ML estimates for real and hypothetical materials (not calculations).

ML-r2SCAN+rVV10 gives non-crystalline Si₀.₉₅Al₀.₀₅O₀.₂₆₇N₁.₁₃₉ (remark: a learned potential made the glass) a mass per unit volume of 3.0 g/cc.

ML-r2SCAN+rVV10 predicts that non-crystalline 44ZnO–41TiO₂–15GeO₂ (mol%) (remark: a learned potential made the glass) has a mass per unit volume of 4.7 g/cc.

ML-r2SCAN+rVV10 predicts that non-crystalline 65.4ZnO–25.8Ga₂O₃–8.8WO₃ (mol%) (remark: a learned potential made the glass) has a mass per unit volume of 5.6 g/cc.

ML-r2SCAN+rVV10 predicts that non-crystalline 52.8La₂O₃–35.8Bi₂O₃–11.3HfO₂ (mol%) (remark: a learned potential made the glass) has a mass per unit volume of 7.2 g/cc.

ML-r2SCAN+rVV10 gives amorphous N88Y12 oxide (remark: a learned potential made the glass) a mass per unit volume of 3.5 g/cc.

ML-r2SCAN+rVV10 gives amorphous Bi81Nb19 oxide (remark: a learned potential made the glass) a mass per unit volume of 7.8 g/cc.

ML-r2SCAN+rVV10 predicts that non-crystalline Si₀.₇₆Al₀.₂₄O₀.₄₀₂N₀.₉₈₅ (remark: a learned potential made the glass) has a mass per unit volume of 3.0 g/cc.

ML-r2SCAN+rVV10 predicts that non-crystalline 79.5BaO–20.5Ta₂O₅ (mol%) (remark: a learned potential made the glass) has a mass per unit volume of 6.2 g/cc.

ML-r2SCAN+rVV10 predicts that non-crystalline 79SiO₂–14ZrO₂–7CaO (mol%) (remark: a learned potential made the glass) has a mass per unit volume of 2.7 g/cc.

ML-DFT-r2SCAN gives amorphous Zr69Ta27Co4 (remark: a learned potential made the glass) a mass per unit volume of 8.9 g/cc.

ML-r2SCAN+rVV10 gives non-crystalline 51.5La₂O₃–40.9PbO–7.6SiO₂ (mol%) (remark: a learned potential made the glass) a mass per unit volume of 6.7 g/cc.

ML-r2SCAN+rVV10 predicts that non-crystalline 74GeO₂–26TiO₂ (mol%) (remark: a learned potential made the glass) has a mass per unit volume of 3.7 g/cc.

ML-r2SCAN+rVV10 gives non-crystalline 76.5ZnO–15.4In₂O₃–8La₂O₃ (mol%) (remark: a learned potential made the glass) a mass per unit volume of 6.1 g/cc.

ML-r2SCAN+rVV10 gives non-crystalline Sb₂₂Se₄₂Te₃₆ (remark: a learned potential made the glass) a mass per unit volume of 5.4 g/cc.

ML-r2SCAN+rVV10 gives amorphous Sb11In8Ge10Se71 (remark: a learned potential made the glass) a mass per unit volume of 4.8 g/cc.

ML-DFT-r2SCAN predicts that amorphous Fe71Hf20Si9 (remark: a learned potential made the glass) has a mass per unit volume of 9.5 g/cc.

ML-r2SCAN+rVV10 gives non-crystalline Te₀.₅₇Si₀.₄₃O₀.₈N₀.₈ (remark: a learned potential made the glass) a mass per unit volume of 4.4 g/cc.

ML-r2SCAN+rVV10 gives amorphous Zr82Al15Sc3 oxynitride with 20% N (remark: a learned potential made the glass) a mass per unit volume of 5.2 g/cc.

ML-DFT-r2SCAN gives a-Co₈₁B₁₁Fe₈ (remark: a learned potential made the glass) a mass per unit volume of 8.5 g/cc.

ML-r2SCAN+rVV10 predicts that non-crystalline 25Al₂O₃–32.5HfO₂–28.7TiO₂–13.7GeO₂ (mol%) (remark: a learned potential made the glass) has a mass per unit volume of 5.4 g/cc.

ML-r2SCAN+rVV10 predicts that non-crystalline Ga₃Se₅₉Te₃₈ (remark: a learned potential made the glass) has a mass per unit volume of 5.0 g/cc.

ML-r2SCAN+rVV10 gives non-crystalline P₄₆As₂₅S₂₉ (remark: a learned potential made the glass) a mass per unit volume of 3.1 g/cc.

ML-r2SCAN+rVV10 gives non-crystalline 65.8TiO₂–24.8Nb₂O₅–9.4La₂O₃ (mol%) (remark: a learned potential made the glass) a mass per unit volume of 4.6 g/cc.

ML-r2SCAN+rVV10 gives non-crystalline 61SnO₂–21GeO₂–18WO₃ (mol%) (remark: a learned potential made the glass) a mass per unit volume of 6.0 g/cc.